A fitted model's guesses for possibly hypothetical materials (not first-principles results):

Task: estimate the ML-DFT (r2SCAN) result for Y4Co3Ni(11-1) (space group Cc).
Answer: surface energy γ 1.20 J/m²

Task: estimate the ML-DFT (r2SCAN) result for the (216) surface of BaLa4Ag5 (space group P4/mmm).
Answer: surface energy γ 0.77 J/m²